Properties predicted by machine learning for materials that may not exist.

When SrZr₀.₅Sn₀.₅O₃/LaAl₀.₅Y₀.₅O₃, (001) orientation, at the in-plane lattice constant of SrSnSe₃ is calculated with an ML model of a dielectric-dependent hybrid with spin–orbit coupling (remark: this method failed a lab check), the VBM of SrZr₀.₅Sn₀.₅O₃ relative to LaAl₀.₅Y₀.₅O₃ is -0.63 eV.
When KNbO₃/LaSc₀.₂₅In₀.₇₅O₃, (001) orientation, at the in-plane lattice constant of Ca₀.₅Pb₀.₅HfO₃ is calculated with an ML model of a dielectric-dependent hybrid with spin–orbit coupling (remark: this method failed a lab check), the VBM of KNbO₃ relative to LaSc₀.₂₅In₀.₇₅O₃ is 0.13 eV.
When SrZrO₃/KTa₀.₇₅Nb₀.₂₅O₃, (001) orientation, at the in-plane lattice constant of PbZr₀.₇₅Ti₀.₂₅O₃ is calculated with an ML model of a dielectric-dependent hybrid with spin–orbit coupling (remark: this method failed a lab check), the VBM of SrZrO₃ relative to KTa₀.₇₅Nb₀.₂₅O₃ is -0.52 eV.
We ran an ML model of a dielectric-dependent hybrid with spin–orbit coupling on PbSn₀.₅Ti₀.₅O₃/LaAl₀.₅Sc₀.₅O₃, (001) orientation, at the in-plane lattice constant of La₀.₅Y₀.₅ScO₃ (remark: this method failed a lab check) and found that its VBM of PbSn₀.₅Ti₀.₅O₃ relative to LaAl₀.₅Sc₀.₅O₃ is 0.83 eV.
We ran an ML model of a dielectric-dependent hybrid with spin–orbit coupling on SrHfO₃/SrSnO₃, (001) orientation, at the in-plane lattice constant of Ba₀.₅Pb₀.₅TiO₃ (remark: this method failed a lab check) and found that its VBM of SrHfO₃ relative to SrSnO₃ is 0.27 eV.
We ran an ML model of a dielectric-dependent hybrid with spin–orbit coupling on β-In0.25Ga1.75O3/β-Al0.25In0.5Ga1.25O3 on β-Al0.75Ga1.25O3(001) (remark: this method failed a lab check) and found that its VBM of β-In₀.₂₅Ga₁.₇₅O₃ relative to β-Al₀.₂₅In₀.₅Ga₁.₂₅O₃ is -0.20 eV.
When β-In₀.₅Ga₁.₅O₃/β-Ga₂O₃, (2̄01) orientation, at the in-plane lattice constant of β-Al₀.₅In₀.₂₅Ga₁.₂₅O₃ is calculated with an ML model of a dielectric-dependent hybrid with spin–orbit coupling (remark: this method failed a lab check), the VBM of β-In₀.₅Ga₁.₅O₃ relative to β-Ga₂O₃ is 0.27 eV.
When LaGa₀.₅Lu₀.₅O₃/LaSc₀.₇₅In₀.₂₅O₃, (001) orientation, at the in-plane lattice constant of CaZr₀.₇₅Ti₀.₂₅O₃ is calculated with an ML model of a dielectric-dependent hybrid with spin–orbit coupling (remark: this method failed a lab check), the VBM of LaGa₀.₅Lu₀.₅O₃ relative to LaSc₀.₇₅In₀.₂₅O₃ is 0.16 eV.
We ran an ML model of a dielectric-dependent hybrid with spin–orbit coupling on LaLuO₃/BaZr₀.₇₅Sn₀.₂₅O₃, (001) orientation, at the in-plane lattice constant of PrScO₃ (remark: this method failed a lab check) and found that its VBM of LaLuO₃ relative to BaZr₀.₇₅Sn₀.₂₅O₃ is 0.97 eV.
When β-In₀.₂₅Ga₁.₇₅O₃/β-AlIn₀.₅Ga₀.₅O₃, (2̄01) orientation, at the in-plane lattice constant of β-Al₀.₅In₀.₂₅Ga₁.₂₅O₃ is calculated with an ML model of a dielectric-dependent hybrid with spin–orbit coupling (remark: this method failed a lab check), the VBM of β-In₀.₂₅Ga₁.₇₅O₃ relative to β-AlIn₀.₅Ga₀.₅O₃ is -0.07 eV.
When β-Al₁.₅In₀.₅O₃/β-Al₁.₂₅In₀.₅Ga₀.₂₅O₃, (010) orientation, at the in-plane lattice constant of β-In₀.₂₅Ga₁.₇₅O₃ is calculated with an ML model of a dielectric-dependent hybrid with spin–orbit coupling (remark: this method failed a lab check), the VBM of β-Al₁.₅In₀.₅O₃ relative to β-Al₁.₂₅In₀.₅Ga₀.₂₅O₃ is -0.08 eV.
We ran an ML model of a dielectric-dependent hybrid with spin–orbit coupling on CaZrO₃/La₀.₅Bi₀.₅GaO₃, (001) orientation, at the in-plane lattice constant of Sr₀.₅Pb₀.₅TiO₃ (remark: this method failed a lab check) and found that its VBM of CaZrO₃ relative to La₀.₅Bi₀.₅GaO₃ is -1.05 eV.
When CaZr0.5Ge0.5O3/K0.5Na0.5NbO3 on BaTiO3(001) is calculated with an ML model of a dielectric-dependent hybrid with spin–orbit coupling (remark: this method failed a lab check), the VBM of CaZr₀.₅Ge₀.₅O₃ relative to K₀.₅Na₀.₅NbO₃ is -0.52 eV.
We ran an ML model of a dielectric-dependent hybrid with spin–orbit coupling on La₀.₅Y₀.₅ScO₃/Ba₀.₅Sr₀.₅TiO₃, (001) orientation, at the in-plane lattice constant of NdGaO₃ (remark: this method failed a lab check) and found that its VBM of La₀.₅Y₀.₅ScO₃ relative to Ba₀.₅Sr₀.₅TiO₃ is -0.21 eV.
We ran an ML model of a dielectric-dependent hybrid with spin–orbit coupling on BiScO₃/SrSnO₃, (001) orientation, at the in-plane lattice constant of BiAl₀.₅Lu₀.₅O₃ (remark: this method failed a lab check) and found that its VBM of BiScO₃ relative to SrSnO₃ is 1.70 eV.
We ran an ML model of a dielectric-dependent hybrid with spin–orbit coupling on β-Al0.75In0.25GaO3/β-In0.5Ga1.5O3 on β-Ga2O3(010) (remark: this method failed a lab check) and found that its VBM of β-Al₀.₇₅In₀.₂₅GaO₃ relative to β-In₀.₅Ga₁.₅O₃ is -0.03 eV.